Values estimated by a neural network for known or invented materials

a-(SnO$_{2}$)$_{0.562}$(Ga$_{2}$O$_{3}$)$_{0.181}$(GeO$_{2}$)$_{0.187}$(Al$_{2}$O$_{3}$)$_{0.069}$ by ML-DFT (r2SCAN) (remark: a learned potential made the glass) => static dielectric constant 12.4
a-(ZrO$_{2}$)$_{0.52}$(TeO$_{2}$)$_{0.48}$ by ML-DFT (r2SCAN) (remark: a learned potential made the glass) => static dielectric constant 18.8
a-(CaO)$_{0.783}$(Y$_{2}$O$_{3}$)$_{0.058}$(ZrO$_{2}$)$_{0.095}$(TiO$_{2}$)$_{0.063}$ by ML-DFT (r2SCAN) (remark: a learned potential made the glass) => static dielectric constant 15.5
a-(PbO)$_{0.898}$(GeO$_{2}$)$_{0.082}$(Al$_{2}$O$_{3}$)$_{0.02}$ by ML-DFT (r2SCAN) (remark: a learned potential made the glass) => static dielectric constant 18.5
a-(TeO$_{2}$)$_{0.723}$(GeO$_{2}$)$_{0.138}$(Ta$_{2}$O$_{5}$)$_{0.064}$(HfO$_{2}$)$_{0.074}$ by ML-DFT (r2SCAN) (remark: a learned potential made the glass) => static dielectric constant 18.9
a-Ge$_{28}$As$_{33}$Te$_{39}$ (at.%) by ML-DFT (r2SCAN) (remark: a learned potential made the glass) => static dielectric constant 21.9
amorphous Ta45Ba41La14 oxide by ML-DFT (r2SCAN) (remark: a learned potential made the glass) => static dielectric constant 15.3
amorphous Si59In41 oxynitride with 8% N by ML-DFT (r2SCAN) (remark: a learned potential made the glass) => static dielectric constant 8.7
a-Si$_{72}$Se$_{28}$ (at.%) by ML-DFT (r2SCAN) (remark: a learned potential made the glass) => static dielectric constant 10.8
a-(SiO$_{2}$)$_{0.497}$(Al$_{2}$O$_{3}$)$_{0.212}$(MgO)$_{0.291}$ by ML-DFT (r2SCAN) (remark: a learned potential made the glass) => static dielectric constant 6.69
a-(La$_{2}$O$_{3}$)$_{0.681}$(HfO$_{2}$)$_{0.218}$(SiO$_{2}$)$_{0.101}$ by ML-DFT (r2SCAN) (remark: a learned potential made the glass) => static dielectric constant 24.7
amorphous As37Sb14Se49 by ML-DFT (r2SCAN) (remark: a learned potential made the glass) => static dielectric constant 15.8
a-(SiO$_{2}$)$_{0.45}$(ZnO)$_{0.4}$(TiO$_{2}$)$_{0.15}$ by ML-DFT (r2SCAN) (remark: a learned potential made the glass) => static dielectric constant 8.8
a-(In$_{2}$O$_{3}$)$_{0.258}$(ZnO)$_{0.465}$(SiO$_{2}$)$_{0.189}$(SnO$_{2}$)$_{0.088}$ by ML-DFT (r2SCAN) (remark: a learned potential made the glass) => static dielectric constant 13.1
a-As$_{11}$Sb$_{33}$Te$_{26}$Se$_{30}$ (at.%) by ML-DFT (r2SCAN) (remark: a learned potential made the glass) => static dielectric constant 34.7
a-Ta$_{0.69}$Ga$_{0.31}$O$_{1.675}$N$_{0.343}$ by ML-DFT (r2SCAN) (remark: a learned potential made the glass) => static dielectric constant 17.5